Compound & Space group & Functional & Volume-normalized absorption cross section of a small nanosphere in water (700–1350 nm) [μm²/μm³] \\
\hline
cupric selenide (CuSe) & F4̄3m & ML-DFT (r2SCAN) & 2.5 \\